Properties predicted by machine learning for materials that may not exist:

We ran ML-HSE06 + spin-orbit coupling on a SiGe (Ge fraction 0.96875)/Ge heterostructure, strained to InP (110) (remark: this method failed a lab check) and found that its electron barrier from the first layer into the second is -0.01 eV. We ran ML-HSE06 + spin-orbit coupling on an AlAs/Zn0.8125Cd0.1875S0.5625Se0.4375 heterostructure, strained to GaAs (001) (remark: this method failed a lab check) and found that its electron barrier from the first layer into the second is -0.28 eV. We ran ML-HSE06 + spin-orbit coupling on a GaAs/AlAsP (P fraction 0.0625) heterostructure, strained to Hg0.125Zn0.875S (001) (remark: this method failed a lab check) and found that its electron barrier from the first layer into the second is -0.38 eV. When an InGaSb (In fraction 0.125)/In0.875Al0.125As0.75Sb0.25 heterostructure, strained to GaSb (001) is calculated with ML-HSE06 + spin-orbit coupling (remark: this method failed a lab check), the electron barrier from the first layer into the second is -0.60 eV. We ran ML-HSE06 + spin-orbit coupling on an Al0.4375Ga0.5625P0.6875Sb0.3125/Si heterostructure, strained to GaAs (001) (remark: this method failed a lab check) and found that its electron barrier from the first layer into the second is -0.73 eV. We ran ML-HSE06 + spin-orbit coupling on an In0.1875Ga0.8125As0.25Sb0.75/AlAsSb (Sb fraction 0.0625) heterostructure, strained to AlAs0.125Sb0.875 (001) (remark: this method failed a lab check) and found that its electron barrier from the first layer into the second is 0.21 eV. We ran ML-HSE06 + spin-orbit coupling on a GaAsSb (Sb fraction 0.8125)/AlAs heterostructure, strained to GaAs (110) (remark: this method failed a lab check) and found that its electron barrier from the first layer into the second is 0.10 eV. When an AlGaP (Al fraction 0.375)/Ge heterostructure, strained to GaAs (001) is calculated with ML-HSE06 + spin-orbit coupling (remark: this method failed a lab check), the electron barrier from the first layer into the second is 0.13 eV.